Approximate values: calculated results with some random noise added.

The table lists the approximate DFT-r2SCAN migration barrier within the (0 0 1) plane for Pt_i migration in AlN (aluminum nitride) (q=0) as 0.76 eV.
Q: What is the approximate DFT-r2SCAN migration barrier in all three dimensions for C_i migration in CdTe (cadmium telluride) (q=0, unpaired electrons: 2) (remark: If the spin changes on the way, to 0 unpaired electrons, the barrier in r2SCAN could be as low as 0.78 eV; If the spin changes on the way, to 0 unpaired electrons, the barrier in HSE06 could be as low as 0.80 eV)? A: about 1.23 eV.
Density functional theory with approximate DFT-r2SCAN puts the migration energy barrier along the [0 1 0] direction for Li_i migration in monoclinic Al2O3 (aluminium oxide) (C2/m, No. 12, θ-phase, q=+1) at 0.45 eV.
Based on approximate DFT-HSE06, the migration barrier in all three dimensions for the Mg–vacancy pair moving on the B sublattice in cubic BN (boron nitride) (F-43m, No. 216, zinc-blende, q=-4) (remark: The guest and the vacancy have formal charges of one sign, so they may repel, and be kept together only by the definition) is estimated at 2.99 eV.
According to approximate DFT-r2SCAN, the migration energy barrier along the [0 0 1] direction for Fe_i migration in rhombohedral Al2O3 (aluminium oxide) (R-3c, No. 167, corundum, q=+3, unpaired electrons: 1) (remark: 1 of the search's elastic bands or relaxations gave no result, which could hide a lower path; If the spin changes on the way, to 3 unpaired electrons, the barrier in r2SCAN in the smaller cell could be as low as 3.35 eV; If the spin changes on the way, to 5 unpaired electrons, the barrier in r2SCAN could be as low as 2.87 eV; In HSE06 the form with 5 unpaired electrons is 0.38 eV lower, and its own barrier is 2.80 eV) equals about 4.52 eV.
Estimated migration barrier in all three dimensions for C_i migration in tetragonal GeO2 (germanium oxide) (P4_2/mnm, No. 136, rutile, q=+2) (approximate DFT-HSE06): 3.30 eV.
Our approximate DFT-HSE06 estimate of the migration barrier in all three dimensions for Zr_i migration in cubic Sc2O3 (scandium(III) oxide) (Ia-3, No. 206, bixbyite, q=+4) is about 2.82 eV.
Going by approximate DFT-HSE06, the migration barrier in all three dimensions for S_i migration in AlAs (aluminum arsenide) (q=-2) should be 1.5 eV.
When Sc migration by the vacancy mechanism in GaP (F-43m, zinc-blende, on Ga's site, paired with a vacancy of Ga, charge -3) is treated with approximate DFT-r2SCAN, the migration barrier in all three dimensions is 2.61 eV.
Density functional theory with approximate DFT-r2SCAN puts the migration barrier in all three dimensions for Si_i migration in tetragonal ZrO2 (zirconium oxide) (P4_2/nmc, No. 137, tetragonal, q=+4) (remark: The lowest form's or the saddle's largest moves, in the smaller cell and then in HSE06, add up to over 0.8 Å, so HSE06's value is less sure) at about 2.8 eV.
The approximate DFT-HSE06 result for the migration barrier in all three dimensions of the Cd–vacancy pair moving on the Zn sublattice in cubic ZnS (zinc(II) sulfide) (F-43m, No. 216, zinc-blende, q=-2) is about 1.39 eV.
Note on Sn_i migration in cubic SiC (silicon carbide) (F-43m, No. 216, 3C, q=+4): migration barrier in all three dimensions with approximate DFT-r2SCAN is 4.93 eV.
System: Sb_i migration in cubic In2O3 (indium sesquioxide) (Ia-3, No. 206, bixbyite, q=+3) (remark: In r2SCAN a form with the displaced host atom further from the guest, or the host further rearranged, lies up to 0.4 eV below the lowest compact form); functional: approximate DFT-HSE06; migration barrier in all three dimensions: 0.82 eV.
In this work, the migration barrier in all three dimensions for Ar_i migration in cubic SiC (silicon carbide) (F-43m, No. 216, 3C, q=0) at the approximate DFT-HSE06 level is about 1.45 eV.
For Br_i migration in rhombohedral LaAlO3 (lanthanum aluminum oxide) (R-3c, No. 167, rhombohedral, q=-1), the approximate DFT-r2SCAN migration barrier in all three dimensions is about 1.5 eV.
The migration energy barrier along the [0 0 1] direction for B_i migration in tetragonal TiO2 (titania) (P4_2/mnm, No. 136, rutile, q=+3), according to approximate DFT-r2SCAN, is about 0.65 eV.
